Surrogate-model predictions for materials that may not exist (not calculations)

| Formula | Symmetry | Case | Method | Remark | Result |
|---|---|---|---|---|---|
| melt-quenched amorphous Te-As-Ga (35 at.% As and 4 at.% Ga, balance Te) | - | - | ML-r2SCAN+rVV10 | a learned potential made the glass | Young's modulus (Y) 20.0 GPa |
| monoclinic Zn₃SeO₄F₄ | P2/c | - | ML-DFT (r2SCAN) | - | electronic contribution to the dielectric constant from r2SCAN 3.23 |
| triclinic ordered Al₀.₃₇₅In₀.₅Ga₀.₁₂₅N | P1 | - | ML-r2SCANh | - | ε_inf 5.39 |
| rhombohedral Hf(SO₃)₂ | R32 | - | ML-DFT (r2SCAN) | - | electronic contribution to the dielectric constant from r2SCAN 3.02 |
| rhombohedral neodymium hafnium fluoride NdHf₃F₁₅ | R3m | - | ML-hybrid DFT (HSE06) | 4f levels left out | estimated bandgap energy 9.16 eV |
| LiCaTl | P-6m2 | (0001) surface | ML-DFT (r2SCAN) | - | specific surface energy 0.60 J m-2 |
| orthorhombic strontium niobium aluminum germanide Sr₄Nb₂Al₈Ge₃ | Amm2 | - | ML-DFT (r2SCAN) | - | formation energy per atom -0.38 eV per atom |
| rhombohedral Sc₃Ag₃GeSeS | R3̄ | - | ML-DFT (r2SCAN) | - | shear elastic modulus 35.5 GPa |
| Sn2NiIr5Ti2 | P4/mbm | Ti migration by the vacancy mechanism, path: the easiest | ML-r2SCAN on a learned potential's paths | - | migration barrier 2.58 eV |
| InAsP (62.5% P)/ZnMgTe (50% Zn) heterostructure on a (110) GaSb substrate | - | - | ML-HSE06 with spin–orbit coupling | this method failed a lab check | hole barrier from InAs₀.₃₇₅P₀.₆₂₅ into Zn₀.₅Mg₀.₅Te 0.22 eV |
| Bi(0001) (R3̄m)/BaF₂(110) (Fm3̄m) stack, coincidence cell 3 | - | - | ML-r2SCAN+rVV10 | this method failed a lab check | work of separation W_sep 0.20 J m-2 |
| monoclinic strontium bismuth palladium oxide SrBi₂PdO₆ | Pm | - | ML-DFT (r2SCAN) | without LO-TO splitting | highest phonon wavenumber at q = 0 (without LO–TO splitting) 614 cm^-1 |
| monoclinic lithium silver bismuth selenide LiAg₂Bi₁₁Se₁₈ | Cm | - | ML-r2SCAN+rVV10 | - | average electron effective mass 0.242 m0 |
| amorphous Al64Ca36 oxide | - | - | ML-r2SCAN+rVV10 | a learned potential made the glass | material density 2.95 g/cm3 |
| crystalline MoRu on amorphous SiO2 | - | - | ML-DFT (r2SCAN) | a learned potential made the glass | work of adhesion W_ad for rigid separation 1.53 J m-2 |
| monoclinic cesium tin telluride Cs₂SnTe₃ | P2₁/c | - | ML-r2SCAN+rVV10 | without LO-TO splitting | highest phonon wavenumber at q = 0 (without LO–TO splitting) 199 cm^-1 |
| orthorhombic yttrium cobalt copper germanide Y₂CoCuGe₄ | Amm2 | - | ML-DFT (r2SCAN) | - | plasma energy 3.64 eV |
| melt-quenched amorphous aluminum hafnium tantalum oxide (Al₀.₅₃Hf₀.₂₇Ta₀.₂O₁.₈₃₅) | - | - | ML-DFT (r2SCAN) | a learned potential made the glass | static relative permittivity ε_r 13.4 |
| triclinic aluminum vanadium oxide AlV₂O₆ | P1 | - | ML-hybrid DFT (HSE06) | - | estimated bandgap energy 2.30 eV |
| monoclinic Ca₈Hf₃GeO₁₆ | P2₁/m | - | ML-r2SCAN+rVV10 | - | shear elastic modulus 74 GPa |
| PtSb on amorphous HfO2 | - | - | ML-DFT (r2SCAN) | a learned potential made the glass | work of adhesion W_ad for rigid separation 0.22 J m-2 |
| a-ZrO₂ covered by CrPt | - | - | ML-DFT (r2SCAN) | a learned potential made the glass; this method failed a lab check | effective work function 4.41 eV |
| CdGaAlSiAs4 | Pc | - | ML-DFT (r2SCAN) | - | estimated bandgap energy 1.43 eV |
| melt-quenched amorphous Si-Ge-Se (33 at.% Ge and 28 at.% Se, balance Si) | - | - | ML-DFT (r2SCAN) | a learned potential made the glass | static relative permittivity ε_r 14.7 |
| melt-quenched amorphous Ge-Se-Sb (27 at.% Se and 26 at.% Sb, balance Ge) | - | - | ML-r2SCAN with HSE06's shift | a learned potential made the glass; this method failed a lab check | estimated band gap energy by the Tauc method 0.35 eV |
| P42/mnm SnO2(101) on Pm-3m MgAu(110) | - | - | ML-r2SCAN+rVV10 | this method failed a lab check | work of separation W_sep 2.22 J m-2 |
| tetragonal lithium copper phosphide LiCuP | P4/nmm | - | ML-DFT (r2SCAN) | - | formation energy per atom -0.42 eV per atom |
| trigonal FrGa(SO₄)₂ | P3̄ | - | ML-HSE06 with spin-orbit coupling | - | estimated bandgap energy 6.91 eV |
| R-3c Al2O3(0001) on P4/nmm LaOF(001) | - | - | ML-r2SCAN+rVV10 | this method failed a lab check | work of separation W_sep 1.66 J m-2 |
| triclinic sodium aluminum vanadium oxide NaAlV₂O₇ | P1̄ | - | ML-DFT (r2SCAN) | - | shear elastic modulus 46.2 GPa |
| hexagonal intermetallic Zr₅Sn₄ (112̄0) | P6₃/mcm | - | ML-DFT (r2SCAN) | - | E_ads(H) from r2SCAN -1.29 eV |
| Li2Ti7S9 | P-3m1 | - | ML-DFT (r2SCAN) | - | estimated bandgap energy 0.00 eV |